Estimated by a model fitted to DFT

Crystal	Space group	Case	Theory	Remark	Result
diamond cubic elemental silicon	-	Mn–Ag defect pair (Mnᵢ–Ag(Si))	ML-hybrid DFT (HSE06)	shallow levels aren't counted	charge-state transition level (0/−1) referenced to the VBM 0.97 eV
alpha-quartz SiO2	P3221	As on Si's site next to Li on Si's site	ML-hybrid DFT (HSE06)	shallow levels aren't counted	charge-state transition level (−1/−2) referenced to the VBM 3.35 eV
zinc-blende carborundum	-	N–Ba defect pair (N(C)–Ba(Si))	ML-estimated hybrid DFT (HSE06)	shallow levels aren't counted	charge-state transition level (+1/0) referenced to the VBM 0.71 eV
ferroelectric orthorhombic hafnium(IV) oxide	-	Y–P defect pair (Y(Hf)–P(Hf))	surrogate hybrid DFT (HSE06)	shallow levels aren't counted	charge-state transition level (+2/+1) referenced to the VBM 0.51 eV
α-aluminum(III) oxide	-	vacancy–Lu defect pair (V(O)–Lu(Al))	surrogate hybrid DFT (HSE06)	shallow levels aren't counted	charge-state transition level (−1/−2) referenced to the VBM 7.74 eV